crystal	space group	system	method	remark	result
chalcopyrite MgGeAs₂(110) grown on rock-salt MgO(100)	-	-	ML-r²SCAN+rVV10	-	potential step due to the interface dipole 1.07 eV
BaFNpO₆	P312	-	ML-DFT (r2SCAN)	-	mh (∥ ab) 8.4 m_0
Mn₆CoRh	P4/mmm	-	ML-DFT (r2SCAN)	-	RMS Fermi velocity 3.80 ×10⁵ m/s
ordered Ge₀.₂Sn₀.₈Co₃	P4/mmm	-	ML-DFT (r2SCAN)	-	density of states at the Fermi level with spin-orbit coupling 0.607 per eV per atom
Ba7SrAl12Ag4	P3m1	-	ML-DFT (r2SCAN)	-	product of resistivity and mean free path 46.2 ×10⁻¹⁶ Ω m²
La₆TaPdRh₃	Im-3	-	ML-DFT (r2SCAN)	-	crystal binding energy relative to isolated atoms 5.22 eV/atom
W₃Ga₂	P6₃/mcm	-	ML-DFT (r2SCAN)	-	DOS at the Fermi level 0.537 per eV per atom
SrPd2Zn9	I41/amd	-	ML-DFT (r2SCAN)	-	interband contribution to ε2 at 1.5 eV 24.0
Ba₃RhAs₃	Imm2	-	ML-DFT (r2SCAN)	-	reflectance at 550 nm 34.9 %
BeO (beryllium monoxide)	P4₂/mnm	fluorine replacing oxygen (FO), in the growth that favours it most	ML-r²SCAN with HSE06 band edges	further charges may be stable	formation energy in the -1 charge state with the Fermi level at the valence band maximum 10.69 eV
CaFe2Ge2	C2/m	-	ML-DFT (r2SCAN)	-	largest principal plasma frequency 2.28 eV
Cr₄MgSiC₂	P-6m2	-	ML-DFT (r2SCAN)	-	DOS at the Fermi level 0.457 per eV per atom